Machine-learning estimates, not calculations

1. monoclinic hafnium dioxide, S-Co pair ($\mathrm{S_{O}}$–$\mathrm{Co_{i}}$): estimated HSE06 hybrid DFT (remark: shallow levels aren't counted) transition level above valence band (0/-1) 4.89 eV
2. HfZrO$_{4}$ (HZO) [Pc], Re-Sr pair ($\mathrm{Re_{Hf}}$–$\mathrm{Sr_{Hf}}$), chemically ordered alloy: ML-estimated HSE06 hybrid DFT (remark: shallow levels aren't counted) transition level above valence band (-4/-5) 5.35 eV
3. α-aluminium oxide [R$\bar{3}$c], C-K pair ($\mathrm{C_{i}}$–$\mathrm{K_{i}}$): ML-predicted HSE06 hybrid DFT (remark: shallow levels aren't counted) transition level above valence band (0/-1) 5.02 eV
4. 3C-silicon carbide, Pd-Cr pair ($\mathrm{Pd_{C}}$–$\mathrm{Cr_{i}}$): surrogate HSE06 hybrid DFT (remark: shallow levels aren't counted) transition level above valence band (+2/+1) 0.71 eV